Task: estimate the ML-r2SCAN meta-GGA result for Ca3Ac2Mn3Zn3F24 [I-4, no. 82].
Answer: shear modulus μ 26.3 GPa

Q: What does ML-r2SCAN meta-GGA give for Ga3Cu4AgTe2S6 [Pna21, no. 33] (at 300 kelvin)?
A: The lattice thermal conductivity without isotope scattering is 1.74 W/(m K).

Task: estimate the ML-r2SCAN meta-GGA result for Cr7GaW20 [C2/m, no. 12].
Answer: ΔHf 0.11 eV atom⁻¹

Q: What does ML-r2SCAN meta-GGA give for a-Ta55B45 (remark: a learned potential made the glass; the modulus is about 15% above a fully relaxed glass's)?
A: The modulus of elasticity in tension is 280 GPa.

Task: estimate the ML-r2SCAN+rVV10 result for Ba3GaCu3Se10Br4 [Pnma, no. 62] (at 300 kelvin).
Answer: lattice thermal conductivity without isotope scattering 0.59 W/(m K)

Q: What does ML-r2SCAN meta-GGA give for a-Sn43Sb19Se24S14 (remark: a learned potential made the glass)?
A: The εs is 33.6.

Task: estimate the ML-r2SCAN meta-GGA result for RbNbGe2Mo2O13 [Cm, no. 8].
Answer: bulk modulus B0 77 GPa

Q: What does ML-r2SCAN meta-GGA give for a (103)-oriented surface of BaAu5Nb2 [Immm, no. 71]?
A: The r2SCAN-calculated adsorption energy E_ads for HCOO is -3.00 eV.

Q: What does ML-r2SCAN+rVV10 give for Ti-terminated Mn5Si3-structured pentatitanium trisilicide (10−11) covered by ruthenium aluminide (110) (remark: this method failed a lab check)?
A: The work of separation W_sep is 4.04 J/m^2.

Task: estimate the ML-HSE06 + spin-orbit coupling result for the interface of AlxGa1−xP (x = 0.0625) with AlxGa1−xP (x = 0.5), coherently strained to (001)-oriented AlAs0.0625P0.9375 (remark: this method failed a lab check).
Answer: Ec(Al0.5Ga0.5P) - Ec(Al0.0625Ga0.9375P) -0.22 eV

Task: estimate the ML-r2SCAN meta-GGA result for ZrRu2/germanium(100).
Answer: interfacial energy 0.33 J/m^2

Task: estimate the ML-r2SCAN on a learned potential's paths result for U vacancy migration in NaBaUN3 [C2/c, no. 15] (ion charge: 2, path: the easiest).
Answer: migration barrier 2.63 eV